Machine-learning estimates, not calculations

- R-3m B13C2(01-15) on P63/mmc Ti(10-10): surrogate r2SCAN+rVV10 work of separation 6.2 J m-2
- Im-3m Mo(110) on Pnna BiTaO4(010): surrogate r2SCAN+rVV10 (remark: this method failed a lab check: work of separation) work of separation 1 J m-2
- R-3c Ni3C(01-12) on Pm-3m TiRe(111): surrogate r2SCAN+rVV10 work of separation 5.1 J m-2
- MgAu (100) [Pm$\bar{3}$m] with a PrCd (111) [Pm$\bar{3}$m] overlayer: surrogate r2SCAN+rVV10 work of separation 2.3 J m-2
- Pm-3m LuPd(111) on Pm-3m Ti3AlC(100): surrogate r2SCAN+rVV10 work of separation 2.9 J m-2
- Ir (111)/ilmenite-structured ZnTiO$_{3}$ (10$\bar{1}$4): surrogate r2SCAN+rVV10 (remark: this method failed a lab check: a work of adhesion's change between two substrates) work of separation 1.4 J m-2
- Si$_{2}$N$_{2}$O (100) [Cmc2$_{1}$] with a LuIr$_{2}$ (110) [Fd$\bar{3}$m] overlayer: surrogate r2SCAN+rVV10 (remark: this method failed a lab check: work of separation) work of separation 3.3 J m-2
- Fddd TiGe2(111) on I4/mcm CuAl2(101): surrogate r2SCAN+rVV10 work of separation 2.3 J m-2
- TiAl(101) on La-ended La2SiO5(010) (X1 oxyorthosilicate structure): surrogate r2SCAN+rVV10 (remark: this method failed a lab check: a work of adhesion's change between two substrates) work of separation 1.5 J m-2
- InAs (100) [F$\bar{4}$3m] with a NbC (100) [Fm$\bar{3}$m] overlayer: surrogate r2SCAN+rVV10 (remark: this method failed a lab check: work of separation) work of separation 1.1 J m-2
- P63/mmc BN(0001) on F-43m ScPtSb(100): surrogate r2SCAN+rVV10 work of separation 0.4 J m-2
- Sr$_{3}$Sn$_{2}$O$_{7}$ (100) [Cmcm] with a ThSe (100) [Fm$\bar{3}$m] overlayer: surrogate r2SCAN+rVV10 (remark: this method failed a lab check: work of separation) work of separation 1.5 J m-2
- Cr$_{2}$AlC (10$\bar{1}$0) [P6$_{3}$/mmc] with a Ti$_{2}$O (01$\bar{1}$1) [P$\bar{3}$m1] overlayer: surrogate r2SCAN+rVV10 work of separation 2.3 J m-2
- YSi$_{2}$ (103) [I4$_{1}$/amd] with a ScSe (100) [Fm$\bar{3}$m] overlayer: surrogate r2SCAN+rVV10 work of separation 1.2 J m-2
- GaAs (110) [F$\bar{4}$3m] with a ZrGe$_{2}$ (010) [Cmcm] overlayer: surrogate r2SCAN+rVV10 (remark: this method failed a lab check: work of separation) work of separation 1.7 J m-2
- AlSb (110) [F$\bar{4}$3m] with a PdAs$_{2}$ (100) [Pa$\bar{3}$] overlayer: surrogate r2SCAN+rVV10 (remark: this method failed a lab check: work of separation) work of separation 1.1 J m-2